Properties predicted by machine learning for known or invented materials (not first-principles results)

crystal; symmetry; system; theory; remark; result
Na3VSe4; I-42d, no. 122; T/K = 300; ML-r2SCAN+rVV10; -; isotopically pure lattice thermal conductivity 0.46 W m-1 K-1
Sm6SbAsO6; Fmmm; -; ML-r2SCAN; -; ε_inf 7.71
(010)-oriented Ni5IrTe4 surface; Pm, no. 6; -; ML-r2SCAN; -; surface energy γ 0.52 J/m²
MoN on top of Si(100); -; -; ML-r2SCAN with HSE06 band edges; this method failed a lab check; n-type Schottky barrier 0.50 eV
Sb3PTe6; P2_1/m, no. 11; -; ML-r2SCAN+rVV10; -; effective mass of holes 0.49 m_e
amorphous TeO2–La2O3–Ta2O5–Y2O3 (48.5 mol% TeO2, 19.7 mol% La2O3, 20.5 mol% Ta2O5, 11.4 mol% Y2O3); -; -; ML-HSE06; a learned potential made the glass; estimated energy gap including band tails 4.24 eV
ordered Mg0.5Hg0.25Cd0.25Se; I-42m, no. 121; -; ML-r2SCAN+rVV10; -; B_0 51.7 GPa
monolayer MoS2 on IrO2(110); -; -; ML-r2SCAN+rVV10; -; unrelaxed work of adhesion 0.54 J/m²
In0.375Ga0.625As/In0.375Al0.625As0.8125P0.1875 heterojunction, (001) orientation, at the in-plane lattice constant of InP; -; -; ML-HSE06 + SOC; this method failed a lab check; conduction band offset of the second layer with respect to the first layer 0.76 eV
(001)-oriented Ba3Te2O10 surface; P-1, no. 2; -; ML-r2SCAN; -; ionization potential (IP) 4.85 eV
AcLa2Al3N6; P-1, no. 2; nitrogen vacancy (VN); ML-DD-RSH-CAM; further charges may be stable; (+/0) thermodynamic transition level above the valence band edge 3.00 eV
film of Ta(110) on fluorite-type CeO2(111); -; -; ML-r2SCAN+rVV10 with HSE06 band edges; -; n-type Schottky barrier 0.65 eV
CaGeSiO5; C2/c, no. 15; iron on the germanium site (FeGe); ML-HSE06; further charges may be stable; (+/0) thermodynamic transition level above the valence band edge 0.55 eV
K2(FC2)(FC3); Pmn21; -; ML-HSE06; -; estimated E_gap 2.82 eV
Na8N2Se; I4_1md, no. 109; -; ML-r2SCAN; without LO-TO splitting; top zone-centre optical mode 508 cm⁻¹
Ba2ZnS3; Pnma; neutral S vacancy, S-rich; ML-r2SCAN+rVV10; -; E_form 3.80 eV
(20-1)-oriented Rb3YAc2S6 surface; C2/m, no. 12; from the bulk band edges; ML-r2SCAN+rVV10; -; ionization potential (IP) 4.50 eV
cubic SrSe(100)/tetragonal AuI(001); -; -; ML-r2SCAN+rVV10 with HSE06 band edges; -; valence band offset of the film with respect to the substrate 0.22 eV
SrAg2SnS4; I222, no. 23; -; ML-r2SCANh; -; static ε_r 13.0
monolayer Bi2Te3/Mo(110); -; -; ML-r2SCAN+rVV10; -; unrelaxed work of adhesion 3.06 J/m²
P6/mmm TiB2(0001) on P4/nmm SnO(001); -; -; ML-r2SCAN+rVV10 with HSE06 band edges; this method failed a lab check; n-type Schottky barrier -0.03 eV
Ge/B0.6La0.4O0.91N0.39 interface; -; -; ML-r2SCAN with hybrid band edges; "a learned potential made the glass; this method failed a lab check"; conduction band offset (barrier for electrons) 2.91 eV
Mo3Ga on top of GaN(000-1); -; -; ML-r2SCAN; -; interface energy per unit area 1.91 J/m²
In0.1875Al0.8125As/In0.5Al0.25Ga0.25P heterojunction, (110) orientation, at the in-plane lattice constant of GaAs; -; -; ML-HSE06 + SOC; this method failed a lab check; conduction band offset of the second layer with respect to the first layer 0.16 eV
Li2Ba2CeSe5; Pmmn, no. 59; cerium diffusing interstitially, ion charge: 2, path: the easiest; ML-HSE06 on a learned potential's paths; -; migration barrier 0.95 eV
InFe4Co2Pt4Rh; Cmc21; (011) surface; an ML model of the study of adsorption in HSE06+D4 (starting from r2SCAN's structures); -; energy of adsorption of hydrogen from D4-corrected HSE06 -0.75 eV
K2HfO3; Cmce, no. 64; -; ML-r2SCAN; -; shear modulus μ 20.3 GPa
Zn0.875Mg0.125Se/Si0.75Ge0.25 heterojunction, (001) orientation, at the in-plane lattice constant of Ge; -; -; ML-HSE06 + SOC; this method failed a lab check; conduction band offset of the second layer with respect to the first layer -0.50 eV
(010)-oriented WMo2O8 surface; Cmmm, no. 65; -; ML-r2SCAN; -; vacuum work function 5.65 eV
(111)-oriented ThS2 surface; Fm-3m, no. 225; -; ML-r2SCAN+rVV10; -; ionization potential (IP) 6.22 eV
YIn3 on top of 4H-SiC(0001); -; -; ML-r2SCAN with HSE06 band edges; this method failed a lab check; n-type Schottky barrier 1.24 eV
Ag2HfF6; P-3m1, no. 164; -; ML-r2SCAN; -; shear modulus μ 11.2 GPa